Calculated results with some random noise added

Task: estimate the approximate HSE06 result for the N(S)–N(S) center in 2H-tungsten(IV) sulfide (remark: N_S–N_S(-2) has its parts in two layers).
Answer: binding energy of the complex (N(S)′ + N(S)′ → (N(S)-N(S))′′, isolated defects minus complex) 0 eV

Task: estimate the approximate HSE06 result for the F(O)–La(Hf) center in zircon-type hafnium(IV) silicate (remark: the host may rearrange around F_O–La_Hf(-2); the host may rearrange around F_O(-1)).
Answer: binding energy of the complex (F(O)′ + La(Hf)′ → (F(O)-La(Hf))′′, isolated defects minus complex) -0.21 eV

Q: What does approximate HSE06 give for the Sb(Si)–F(i) center in c-elemental silicon?
A: The binding energy of the complex (Sb(Si)^{•} + F(i)^{•} → (Sb(Si)-F(i))^{••}, isolated defects minus complex) is -0.62 eV.

Q: What does approximate HSE06 give for La on Hf's site next to La on Zr's site in HfZrO4 in Pc (an ordered alloy) (remark: the host may rearrange around La_Hf–La_Zr(+2); the host may rearrange around La_Hf(+1); the host may rearrange around La_Zr(+1))?
A: The binding energy of the complex (La(Hf)^{•} + La(Zr)^{•} → (La(Hf)-La(Zr))^{••}, isolated defects minus complex) is 0.8 eV.

Q: What does approximate HSE06 give for Cd on Ga's site next to S on N's site in wurtzite GaN in P63mc?
A: The binding energy of the complex (Fermi level in the middle of the gap, isolated defects minus complex) is 0.58 eV.

Task: estimate the approximate HSE06 result for the Be(B)–Vac(B) center in h-boron nitride in P63/mmc (remark: Be_B–v_B(0) can rearrange into a lower defect; Be_B–v_B(0) has rearranged away from the named sites; Be_B–v_B can rearrange into a lower defect; v_B can rearrange into a lower defect).
Answer: binding energy of the complex (Be(B)^{×} + Vac(B)^{×} → (Be(B)-Vac(B))^{×}, isolated defects minus complex) 2.34 eV

Q: What does approximate HSE06 give for the Zn(Al)–Vac(N) center in wurtzite aluminium nitride?
A: The binding energy of the complex (Fermi level at the conduction band minimum, isolated defects minus complex) is -0.09 eV.

Q: What does approximate HSE06 give for the Hf(Zr)–Ti(Zr) center in m-zirconium(IV) oxide?
A: The binding energy of the complex (neutral defects, isolated defects minus complex) is -0.27 eV.